| Formula | Method | Remark | Separation work [J/m²] |
|---|---|---|---|
| cobalt aluminide (110)/scandium disilicate (111) (thortveitite type) interface | ML-r²SCAN+rVV10 | this method failed a lab check | 1.00 |
| rhodium (111)/Ta-terminated tantalum nitride (10−12) (tungsten carbide structure) interface | ML-r²SCAN+rVV10 | this method failed a lab check | 5.23 |
| Cu3Au(111) on LiF(001) (rock salt structure) | ML-r²SCAN+rVV10 | this method failed a lab check | 0.37 |
| osmium (0001)/Ti-terminated Ti₂AlC (0001) (211 MAX type) interface | ML-r²SCAN+rVV10 | this method failed a lab check | 6.13 |